Properties predicted by machine learning

Q: What does ML-r2SCAN+rVV10 give for Hg2CaSe3 (space group P-3m1, #164)?
A: The electron band mass is 0.15 mₑ.

Task: estimate the ML-r2SCAN+rVV10 result for FH4Gd(La2O4)2·H2O (space group P2/c, #13).
Answer: modulus of rigidity 36 GPa

Task: estimate the ML-DFT-r2SCAN result for MnZn3 (space group Pm-3m, #221).
Answer: modulus of rigidity 56 GPa

Q: What does ML-r2SCAN+rVV10 give for P4/mbm YB4(100) on P21212 Pd7Se4(100) (remark: this method failed a lab check)?
A: The ideal work of separation (W_sep) is 3.0 J/m^2.

Q: What does ML-DFT-r2SCAN give for the (001) surface of GdMo2Si2C (space group P4/mmm)?
A: The S adsorption energy (r2SCAN) is -2.5 eV.

Q: What does ML-DFT-r2SCAN give for Zn6Ga5NiMo4Ir2 (space group Cmmm, #65)?
A: The predicted energy band gap is 0.0 eV.

Task: estimate the ML-r2SCAN+rVV10 result for Na2LuAl10In3Te6Se16 (space group P3m1, #156).
Answer: predicted energy band gap 1.3 eV

Task: estimate the ML-DFT-r2SCAN result for the interchange of one La atom and one Pd atom in LaPd3Si4 (space group P21/m, #11) (charge: 0).
Answer: energy required to interchange two atoms on nearby lattice sites 3.5 eV

Task: estimate the ML-r2SCAN+rVV10 result for C7H6AgF3N2O2 (space group P-1, #2).
Answer: valence-band hole effective mass 8 mₑ

Task: estimate the ML-DFT-r2SCAN result for TlCr3Ag3O12 (space group Aem2, #39).
Answer: bulk modulus B 52 GPa

Task: estimate the ML-r2SCAN with HSE06's shift result for SiScOxNy glass (Si:Sc = 82:18, O:N = 63:37) (remark: a learned potential made the glass; this method failed a lab check).
Answer: predicted Tauc bandgap E_g 4.7 eV

Q: What does ML-DFT-r2SCAN give for a crystalline Hf3MoC4 gate on amorphous ZrO2 (remark: a learned potential made the glass)?
A: The W_sep (unrelaxed) is 2.2 J/m^2.

Task: estimate the ML-HSE06 with spin–orbit coupling result for the In0.375Al0.1875Ga0.4375As/ZnxMg1−xSe (x = 0.4375) interface on InP(001) (remark: this method failed a lab check).
Answer: CBO (Zn0.4375Mg0.5625Se − In0.375Al0.1875Ga0.4375As) 0.6 eV

Task: estimate the ML-DFT-HSE06 result for a V_Zr center in NaCa2Zr3O8(OH) (space group P-1, #2) (remark: further charges may be stable).
Answer: acceptor ionization energy (1-/0) 1.8 eV

Task: estimate the ML-HSEsol result for BaIn15P15Se (space group R3m, #160).
Answer: predicted energy band gap 1.3 eV

Task: estimate the ML-DFT-r2SCAN result for a dilute Ir solute in Nb (space group Im-3m).
Answer: heat of solution ΔH_sol from the pure element -1.8 eV